# A fitted model's guesses for real and hypothetical materials (not first-principles results)

YScZrAgIn3N (P-6m2, #187) was studied in ML-r²SCAN, where its bulk modulus equals 91 GPa.

ScTi3Ir7 (R3, #146) was studied in ML-LDA, where its bulk modulus equals 283 GPa.

Within ML-r²SCAN+rVV10, In2AlN3 (Cmc2_1, #36) is found to have a bulk modulus of 167 GPa.

Nb3Co3TaInSn2 (Imm2, #44) was studied in ML-r²SCAN, where its bulk modulus equals 175 GPa.

ZrTi2Ge (P42/n) was studied in ML-r²SCAN+rVV10, where its bulk modulus equals 126 GPa.

Within ML-r²SCAN+rVV10, Bi2MnS4 (Fd-3m, #227) is found to have a bulk modulus of 62 GPa.

YTiGe3 (P63/mmc) was studied in ML-r²SCAN, where its bulk modulus equals 100 GPa.

Cu5Se3 (I4/mmm, #139) was studied in ML-r²SCAN+rVV10, where its bulk modulus equals 66 GPa.

Within ML-r²SCAN, SrUAl2GeSb3Pd6 (P-6m2, #187) is found to have a bulk modulus of 103 GPa.

Ba2Y(BO3)2Cl (P2_1/m, #11) was studied in ML-r²SCAN+rVV10, where its bulk modulus equals 77 GPa.

Within ML-r²SCAN+rVV10, Sn4SiO2S (P2/m, #10) is found to have a bulk modulus of 42 GPa.

ordered Mg0.8Zn0.2Pt (I4/mmm, #139) was studied in ML-r²SCAN, where its bulk modulus equals 148 GPa.

Within ML-r²SCAN, Lu2Be2Zn2Co3Te3 (P6/mmm, #191) is found to have a bulk modulus of 65 GPa.

TaMg2Pt (P4_2/n, #86) was studied in ML-r²SCAN, where its bulk modulus equals 110 GPa.

Within ML-r²SCAN, Ru7PtB16 (Imm2, #44) is found to have a bulk modulus of 295 GPa.

K7TaAs4 (Pmn2_1, #31) was studied in ML-r²SCAN, where its bulk modulus equals 18 GPa.